Estimates, from a fitted model

For each compound: ML-estimated energy of formation [eV/at.]; ML-estimated thermal conductivity [W/(m K)]
tetragonal OsB<sub>3</sub> (P4<sub>2</sub>/mnm): -0.26, 48.6
Rb<sub>4</sub>Zr<sub>2</sub>AgI<sub>13</sub>: -1.29, 0.332
NdO<sub>2</sub>: -3.24, 4.62
BeSeO4: -1.54, 10.7
Cu<sub>3</sub>Se<sub>3</sub>In: -0.39, 1.12
BaF<sub>5</sub>Pr: -4.28, 1.93
LiGaH<sub>2</sub>CO<sub>5</sub>: -1.75, 1.92
NaSiNO: -1.97, 7.2
Na<sub>2</sub>PbF<sub>4</sub>: -2.65, 1.31
Ba<sub>14</sub>Si<sub>19</sub>: -0.52, 1.20
AlPd<sub>3</sub>: -0.67, 44.2
monoclinic NiF<sub>4</sub> (P2<sub>1</sub>/c): -1.48, 3.81
Na2Sc2ZnP2O10: -2.94, 2.47
Cs<sub>3</sub>H<sub>12</sub>C<sub>12</sub>Cl: -0.14, 1.33
CoBi: 0.10, 15.9
NiSb<sub>0.94</sub>As<sub>0.06</sub>S: -0.39, 13.5